Machine-learning estimates, not calculations

surrogate r2SCAN+rVV10 gives a C40 TaGe2(0001)/bcc Na(111) stack an ideal work of separation (W_sep) of 1.11 J m-2.

surrogate r2SCAN+rVV10 predicts that Pbam Ru5Si3(110) on I4/mmm In(110) has an ideal work of separation (W_sep) of 2.79 J m-2.

surrogate r2SCAN+rVV10 gives an orthorhombic ScSi(010)/orthorhombic V6Si5(011) stack an ideal work of separation (W_sep) of 2.75 J m-2.

surrogate r2SCAN+rVV10 gives a γ′-Cu3Al(100)/cubic MgPd(111) stack an ideal work of separation (W_sep) of 2.79 J m-2.

surrogate r2SCAN+rVV10 gives a tetragonal CoSn2(110)/δ-NbN(100) stack an ideal work of separation (W_sep) of 1.27 J m-2.

surrogate r2SCAN+rVV10 gives a trigonal Ti6O(0001)/monoclinic TaSb2(001) stack an ideal work of separation (W_sep) of 3.92 J m-2.

surrogate r2SCAN+rVV10 gives the interface between CuZn(110) and Mg-terminated MgB2(0001) (remark: this method has passed no lab check, and failed one on pairs that react) a separation work of 2.43 J m-2.

surrogate r2SCAN+rVV10 predicts that an orthorhombic Bi2TeO5(100)/rock-salt LiF(100) stack has an ideal work of separation (W_sep) of 0.35 J m-2.

surrogate r2SCAN+rVV10 gives Pm-3m YAg(110) on Pm-3m NdZn(111) an ideal work of separation (W_sep) of 2.08 J m-2.

surrogate r2SCAN+rVV10 gives a hexagonal LaGa2(10-12)/tetragonal CdZnTe2(001) [zincblende (100)] stack (remark: this method failed a lab check: work of separation) an ideal work of separation (W_sep) of 1.55 J m-2.

surrogate r2SCAN+rVV10 predicts that F-43m YNiSb(110) on I4/m Ga2Te5(101) has an ideal work of separation (W_sep) of 1.41 J m-2.

surrogate r2SCAN+rVV10 predicts that a rock-salt ThSe(100)/hexagonal MoTe2(0001) stack (remark: this method failed a lab check: work of separation) has an ideal work of separation (W_sep) of 0.66 J m-2.

surrogate r2SCAN+rVV10 predicts that a B2 PrMg(111)/cubic Cu3Au(111) stack has an ideal work of separation (W_sep) of 2.54 J m-2.

surrogate r2SCAN+rVV10 gives the interface between Ti(0001) and Sn-terminated Zr2SnC(0001) (remark: this method has passed no lab check, and failed one on pairs that react) a separation work of 3.66 J m-2.

surrogate r2SCAN+rVV10 gives a hexagonal LaCu2(10-11)/tetragonal Zr3Te(110) stack an ideal work of separation (W_sep) of 2.8 J m-2.

surrogate r2SCAN+rVV10 gives the interface between Ni(111) and InTaO4(−111) (remark: this method failed a lab check: a work of adhesion's change between two substrates) a separation work of 1.53 J m-2.

surrogate r2SCAN+rVV10 gives I41md TaP(001) on Im-3m Fe(100) an ideal work of separation (W_sep) of 4.58 J m-2.

surrogate r2SCAN+rVV10 predicts that an orthorhombic ZrSi(001)/rhombohedral YOF(01-12) stack (remark: this method failed a lab check: work of separation) has an ideal work of separation (W_sep) of 1.17 J m-2.

surrogate r2SCAN+rVV10 predicts that a fcc Ag(111)/orthorhombic Co2Si(100) stack has an ideal work of separation (W_sep) of 2.47 J m-2.

surrogate r2SCAN+rVV10 gives a TiSi2(111) [Fddd]/orthorhombic Sr3P4(110) stack (remark: this method failed a lab check: work of separation) an ideal work of separation (W_sep) of 1.08 J m-2.

surrogate r2SCAN+rVV10 gives a tetragonal Hf3Ge2(100)/orthorhombic Nb2C(100) stack an ideal work of separation (W_sep) of 3.69 J m-2.

surrogate r2SCAN+rVV10 gives an orthorhombic Ru5Si3(100)/hexagonal WB2(0001) stack an ideal work of separation (W_sep) of 5.55 J m-2.

surrogate r2SCAN+rVV10 gives a cubic TaC(100)/tetragonal Sr2Nb5O9(001) stack an ideal work of separation (W_sep) of 1.26 J m-2.

surrogate r2SCAN+rVV10 gives a trigonal Ti6O(10-10)/C15 MgCu2(100) stack an ideal work of separation (W_sep) of 3.63 J m-2.